FeSn2V3Mo6O24 (P1); ML-r²SCAN+U; bulk modulus K 71 GPa
c-BN(001)/Ta interface; ML-DFT (r2SCAN); interface energy E_int 3.10 J/m2
SrLaInO4 (Pca21), In on La's site, in the growth that favours it most; ML-r²SCAN with HSE06 band edges (remark: further charges may be stable); formation energy ΔE_f with the Fermi level at the center of the bandgap 0.88 eV
La16Zn7FeIr8O48 (P-1); ML-r²SCAN+U; bulk modulus K 168 GPa
rhombohedral LiPb(11-20)/orthorhombic LaInO3(100); ML-r²SCAN+rVV10 (remark: this method failed a lab check); work of separation 1.36 J/m2
Zn (I4/mmm), dilute-limit Bi incorporation; ML-DFT (r2SCAN); ΔH_sol (elemental solute reference) 1.39 eV
In7GaO12 (C2/c), Sn on In's site; ML-DD-RSH-CAM (remark: further charges may be stable); ε(+/0) − E_v 3.72 eV
Mn (P4_132), dilute-limit Sr incorporation; ML-DFT (r2SCAN); ΔH_sol (elemental solute reference) 3.00 eV
Cmcm CsCuO(110) on I41/amd LuVO4(100); ML-r²SCAN+rVV10 (remark: this method failed a lab check); work of separation 0.40 J/m2
Sr10Mg2Ni3 (Pnma); ML-DFT (r2SCAN); orientation-averaged linear expansion coefficient α(300 K) 18.9 ×10⁻⁶ K⁻¹
HfBa2SiO6 (Fm-3m), Hf/Ba site exchange, charge: 0; ML-DFT (r2SCAN); close anti-site pair energy 5.87 eV
amorphous SiO2/HfO2 with a dipole layer of W oxide; ML-DFT (r2SCAN) (remark: a learned potential made the glass; this method failed a lab check; the HfO2 is largely crystalline); V_t shift -0.222 V
CaSrKCsH6 (P-1); ML-DFT (r2SCAN); static ε_r 8.6
Pd2Ta4RuLu2(301) surface (I4/mmm); ML-DFT (r2SCAN); adsorption energy of OH calculated with the r²SCAN functional -2.46 eV
interface of PbSn0.75Zr0.25O3 with KSb0.25Ta0.75O3, (001) orientation, at the in-plane lattice constant of KTaO3; an ML model of a dielectric-dependent hybrid+SOC (remark: this method failed a lab check); electron barrier from PbZr0.25Sn0.75O3 into KTa0.75Sb0.25O3 -0.14 eV
Pd4Fe5Si (Cmmm); ML-DFT (r2SCAN); predicted bandgap 0.00 eV
V5Ti(010) surface (Cmmm); ML-DFT (r2SCAN); E_vac − E_F 4.62 eV
Ba2PdP2O8 (C2/m); ML-DFT (r2SCAN); ion-clamped dielectric constant 2.99
MgCu2GeTe4(121) surface (I-4), from the bulk band edges; ML-hybrid DFT (HSE06); E_vac − E_VBM 5.41 eV
RbLi3TiSe4 (P-43m); ML-QSGW; predicted bandgap 5.03 eV
Y6Bi19Sb2Ir3O48 (P-1); ML-DFT (r2SCAN); ΔE_f -1.75 eV per atom
tetragonal ThOTe(001)/zinc-blende BeTe(100), fit 2; ML-r²SCAN+rVV10 with HSE06 band edges; hole barrier from ThOTe into BeTe -0.65 eV
TiScLiO4(11-24) surface (P6_3/mmc); ML-DFT (r2SCAN); E_vac − E_VBM 6.35 eV
Ba3Tb4O9 (P63/m); ML-DFT (r2SCAN); modulus of elasticity in shear 45.3 GPa